At the ML-r²SCAN + SOC level, cubic Tl2SBr6 (space group Fm-3m, #225) shows a k-linear spin-splitting coefficient of the valence band of 0.000 eV Å.

According to ML-r²SCAN + SOC, monoclinic K12MgBeS8 (space group P21/m, #11) has a k-linear spin-splitting coefficient of the valence band of 0.000 eV Å.

At the ML-r²SCAN + SOC level, rhombohedral Cs2LiRh3F12 (space group R-3m, #166) shows a k-linear spin-splitting coefficient of the valence band of 0.000 eV Å.

At the ML-r²SCAN + SOC level, PbTeO3 (space group P21/c) shows a k-linear spin-splitting coefficient of the valence band of 0.000 eV Å.